According to ML-r²SCAN, Ta$_4$VW$_3$ in Pmmm, orthorhombic has a cohesive energy of the solid of 7.66 eV atom⁻¹.
According to ML-r2SCAN+rVV10, Er$_2$SeO$_4$ in Fddd, orthorhombic has a cohesive energy of the solid of 6.25 eV atom⁻¹.
According to ML-r²SCAN, Sc4V6C9 in Cm has a cohesive energy of the solid of 6.57 eV atom⁻¹.
According to ML-r²SCAN, Hf$_3$Ti$_3$Sn$_3$Pd$_{13}$ in P6$_3$/mmc, hexagonal has a cohesive energy of the solid of 5.06 eV atom⁻¹.
According to ML-r²SCAN, BaGd$_4$SnAs$_2$O$_{13}$ in Cmm2, orthorhombic has a cohesive energy of the solid of 5.82 eV atom⁻¹.
According to ML-r²SCAN, PdAg$_2$Ga$_8$ in C2/m, monoclinic has a cohesive energy of the solid of 2.99 eV atom⁻¹.
According to ML-r2SCAN+rVV10, NaSnAs in P2$_1$/c, monoclinic has a cohesive energy of the solid of 2.95 eV atom⁻¹.
According to ML-r²SCAN, SrRh$_2$Zn$_3$ in Cmcm, orthorhombic has a cohesive energy of the solid of 3.27 eV atom⁻¹.
According to ML-r2SCAN+rVV10, Ca3Zn3Te2O12 in P1 has a cohesive energy of the solid of 4.67 eV atom⁻¹.
According to ML-r2SCAN+rVV10, Sc$_6$SnSb$_2$ in P$\bar{6}$2m, hexagonal has a cohesive energy of the solid of 4.64 eV atom⁻¹.
At the ML-r²SCAN level, Zr$_2$Ti$_3$Sn$_5$O$_{15}$ in Pmm2, orthorhombic shows a cohesive energy of the solid of 5.96 eV atom⁻¹.
According to ML-r2SCAN+rVV10, TiHTeCl in R3m, rhombohedral has a cohesive energy of the solid of 3.80 eV atom⁻¹.
At the ML-r²SCAN level, GaNb$_3$S$_6$ in P6$_3$22, hexagonal shows a cohesive energy of the solid of 5.16 eV atom⁻¹.
According to ML-r²SCAN, Sc$_2$NiMgIn$_4$ in Amm2, orthorhombic has a cohesive energy of the solid of 3.38 eV atom⁻¹.
According to ML-r²SCAN, triclinic TmSi2B2Pt in P1 has a cohesive energy of the solid of 5.89 eV atom⁻¹.
According to ML-r²SCAN, Fe$_4$Ir$_2$GaSr in P$\bar{4}$m2, tetragonal has a cohesive energy of the solid of 4.84 eV atom⁻¹.
According to ML-r²SCAN, SrMg$_2$InSn in I4mm, tetragonal has a cohesive energy of the solid of 2.64 eV atom⁻¹.
According to ML-r²SCAN, La$_3$CrMo$_2$ in P4/mmm, tetragonal has a cohesive energy of the solid of 4.27 eV atom⁻¹.
According to ML-r²SCAN, YHfGa$_6$ in P321, trigonal has a cohesive energy of the solid of 3.88 eV atom⁻¹.
According to ML-r²SCAN, Ti$_4$PtBi$_2$ in I4/mcm, tetragonal has a cohesive energy of the solid of 4.62 eV atom⁻¹.
At the ML-r2SCAN+rVV10 level, ordered AsTe$_{0.5}$S$_{2.5}$ in Pmmn, orthorhombic shows a cohesive energy of the solid of 2.97 eV atom⁻¹.
According to ML-r2SCAN+rVV10, TiTa$_6$Re$_5$ in Cmmm, orthorhombic has a cohesive energy of the solid of 7.95 eV atom⁻¹.
According to ML-r²SCAN, CaAu3Ga in Pa-3 has a cohesive energy of the solid of 3.65 eV atom⁻¹.
At the ML-r²SCAN level, Ni$_2$MnS$_3$ in R$\bar{3}$c, rhombohedral shows a cohesive energy of the solid of 4.20 eV atom⁻¹.
According to ML-r2SCAN+rVV10, Dy$_5$Sc$_5$Ni$_8$Ge$_{12}$ in P4$_2$/nmc, tetragonal has a cohesive energy of the solid of 5.23 eV atom⁻¹.
At the ML-r²SCAN level, Li2RbLaF6 in P21/c shows a cohesive energy of the solid of 4.92 eV atom⁻¹.
According to ML-r²SCAN, Mg$_2$Pt$_5$Ni in I4/mmm, tetragonal has a cohesive energy of the solid of 5.14 eV atom⁻¹.
According to ML-r²SCAN, Y$_3$PTe$_2$ in C2/m, monoclinic has a cohesive energy of the solid of 5.12 eV atom⁻¹.
According to ML-r²SCAN, AlMoNiIr in Pmmm has a cohesive energy of the solid of 5.67 eV atom⁻¹.
According to ML-r2SCAN+rVV10, Ca$_2$Pd$_3$Bi$_2$ in C2/m, monoclinic has a cohesive energy of the solid of 3.88 eV atom⁻¹.
According to ML-r²SCAN, Ba$_5$Ca$_2$AuO in Cmc2$_1$, orthorhombic has a cohesive energy of the solid of 3.11 eV atom⁻¹.
According to ML-r2SCAN+rVV10, Pb$_2$(YBr$_4$)Br$_3$ in R$\bar{3}$m, rhombohedral has a cohesive energy of the solid of 3.49 eV atom⁻¹.